These calculated values have been blurred a little, so none is exact

Formula & Space group & System & Functional & E$_{bind}$ (positive means attraction) for Sr$_{\mathrm{Hf}}$ (q = 0) + Sr$_{\mathrm{Hf}}$ (q = 0) → (Sr$_{\mathrm{Hf}}$-Sr$_{\mathrm{Hf}}$) (q = 0) [eV] \\
\hline
HfO2 & Pca21 & Sr on Hf's site next to Sr on Hf's site & approximate hybrid DFT (HSE06) & 0.34 \\